{"compound": "Sr₂Mg", "space_group": "Pbam", "method": "ML-r2SCAN", "C12 [GPa]": 12}
{"compound": "Pt2AgAu2", "space_group": "R-3m", "method": "ML-r2SCAN", "C12 [GPa]": 154}
{"compound": "Ba2Zn4YGa3", "space_group": "Pm", "method": "ML-r2SCAN", "C12 [GPa]": 24}
{"compound": "CaLa₂P₂Al₇", "space_group": "R3̄", "method": "ML-r2SCAN", "C12 [GPa]": 42}
{"compound": "Hf₆Cu₂N", "space_group": "P3̄m1", "method": "ML-r2SCAN", "C12 [GPa]": 100}
{"compound": "LaBiSeSO", "space_group": "C2/m", "method": "ML-r2SCAN", "C12 [GPa]": 31}
{"compound": "Zn₂Cr₂SnGeO₁₂", "space_group": "P4₂nm", "method": "ML-r²SCAN+U", "C12 [GPa]": 181}
{"compound": "Pt₂Cu₃Zn₃", "space_group": "Pmmm", "method": "ML-r2SCAN", "C12 [GPa]": 147}
{"compound": "Zr₅Sc₆Ga₃Ge₁₀", "space_group": "P1", "method": "ML-r2SCAN", "C12 [GPa]": 70}
{"compound": "ZrTiGa2Cu8", "space_group": "Pm", "method": "ML-r2SCAN", "C12 [GPa]": 104}
{"compound": "Sn₅Sb₄Si", "space_group": "I4/mmm", "method": "ML-r²SCAN+rVV10", "C12 [GPa]": 56}
{"compound": "BaPr₃Si₈", "space_group": "P4₃32", "method": "ML-r2SCAN", "C12 [GPa]": 51}
{"compound": "La₃RhGa₂TlGe₂", "space_group": "Amm2", "method": "ML-r2SCAN", "C12 [GPa]": 58}
{"compound": "Ba2Ca2Y3Hf", "space_group": "Cmm2", "method": "ML-r2SCAN", "C12 [GPa]": 11}
{"compound": "LaZn3AuSe2S3", "space_group": "Cmcm", "method": "ML-r²SCAN+rVV10", "C12 [GPa]": 42}
{"compound": "Cu₄MnSb₄", "space_group": "I4̄2m", "method": "ML-r2SCAN", "C12 [GPa]": 52}
{"compound": "Ba₅PdS₄", "space_group": "I4/mmm", "method": "ML-r²SCAN+rVV10", "C12 [GPa]": 37}
{"compound": "Ti3Pd2Al4", "space_group": "C2/m", "method": "ML-r2SCAN", "C12 [GPa]": 98}
{"compound": "CoZrTiO₅", "space_group": "P2₁2₁2₁", "method": "ML-r2SCAN", "C12 [GPa]": 133}
{"compound": "Rb₂CrCl₄F₂", "space_group": "Fmmm", "method": "ML-r²SCAN+U", "C12 [GPa]": 13}
{"compound": "Sr₂Pt₄Zr₃Ge", "space_group": "P4̄m2", "method": "ML-r2SCAN", "C12 [GPa]": 84}
{"compound": "Mo₉Se₁₁", "space_group": "P6₃/m", "method": "ML-r2SCAN", "C12 [GPa]": 21}
{"compound": "IrGaGe", "space_group": "P4/nmm", "method": "ML-r2SCAN", "C12 [GPa]": 135}
{"compound": "Co₃Ir₃O₁₀", "space_group": "Cmm2", "method": "ML-r²SCAN+U", "C12 [GPa]": 117}